Estimates from a network trained on simulations for materials that may not exist:

When the KTaO₃/SrSnO₃ heterojunction, (001) orientation, at the in-plane lattice constant of La₀.₅Bi₀.₅LuO₃ is calculated with an ML model of a dielectric-dependent hybrid + SOC (remark: this method failed a lab check), the valence band offset Ev(KTaO₃) − Ev(SrSnO₃) is 0.57 eV.
We ran an ML model of a dielectric-dependent hybrid + SOC on LaScO3/BaSnO3 on SrSnO3(001) (remark: this method failed a lab check) and found that its valence band offset Ev(LaScO₃) − Ev(BaSnO₃) is 0.59 eV.
We ran an ML model of a dielectric-dependent hybrid + SOC on the CaHfO₃/CaZrO₃ heterojunction, (001) orientation, at the in-plane lattice constant of NaTa₀.₅Sb₀.₅O₃ (remark: this method failed a lab check) and found that its valence band offset Ev(CaHfO₃) − Ev(CaZrO₃) is 0.06 eV.
We ran an ML model of a dielectric-dependent hybrid + SOC on the β-Al₁.₅In₀.₅O₃/β-Al₀.₅In₀.₂₅Ga₁.₂₅O₃ heterojunction, (2̄01) orientation, at the in-plane lattice constant of β-Ga₂O₃ (remark: this method failed a lab check) and found that its valence band offset Ev(β-Al₁.₅In₀.₅O₃) − Ev(β-Al₀.₅In₀.₂₅Ga₁.₂₅O₃) is -0.21 eV.